These calculated values have been blurred a little, so none is exact

The O vacancy beside substitutional N on the O sublattice in polar orthorhombic HfO2 was studied in approximate HSE06 (remark: the host may rearrange around N_O–v_O(+7); N_O–v_O(+7) may not be converged; N_O–v_O(+6) may not be converged; a level of N_O–v_O may be missing), where its E(+7/+6) − E_VBM equals 0.37 eV.